Machine-learning estimates, not calculations

Within ML-r2SCAN+rVV10, I4/mcm Ta₅Ge₃ (110) on P4/mmm MnPt (110) is found to have a work of separation W_sep of 3.9 J m-2. Within ML-r2SCAN+rVV10, P6/mmm TaB₂ (10-12) on F-43m HfPdSn (100) (remark: this method failed a lab check: work of separation) is found to have a work of separation W_sep of 3.64 J m-2. Fm-3m LaSe (100) on Cmcm ZrSi₂ (021) was studied in ML-r2SCAN+rVV10, where its work of separation W_sep equals 1.53 J m-2. Within ML-r2SCAN+rVV10, I4/mmm TiAl₃ (001) on Pm-3n Mo₃Si (100) is found to have a work of separation W_sep of 3.74 J m-2. R-3m RbErO₂ (10-14) on Pm-3m Sr₃BiN (110) was studied in ML-r2SCAN+rVV10, where its work of separation W_sep equals 0.66 J m-2. Pm-3m NdZn(100) on Fm-3m ZrB12(100) was studied in ML-r2SCAN+rVV10, where its work of separation W_sep equals 3.92 J m-2. Fm-3m Mg₂Sn (111) on R-3m Ba₂NF (0001) was studied in ML-r2SCAN+rVV10, where its work of separation W_sep equals 0.93 J m-2. the CuZn (110)/delafossite-type PtCoO₂ (01−12) interface was studied in ML-r2SCAN+rVV10 (remark: this method has passed no lab check, and failed one on pairs that react), where its work of separation W_sep equals 2.33 J m-2. Within ML-r2SCAN+rVV10, Fd-3m ZrW₂ (110) on Fd-3m YPt₂ (110) is found to have a work of separation W_sep of 4.97 J m-2. Within ML-r2SCAN+rVV10, Pm-3m YZn (110) on Pm-3m LaPb₃ (100) is found to have a work of separation W_sep of 1.88 J m-2. Fm-3m BaTe (100) on P4₃2₁2 Y₂Ge₂O₇ (001) was studied in ML-r2SCAN+rVV10, where its work of separation W_sep equals 0.85 J m-2. Fm-3m HgPo (100) on Cmcm YGe₃ (010) was studied in ML-r2SCAN+rVV10, where its work of separation W_sep equals 1.95 J m-2.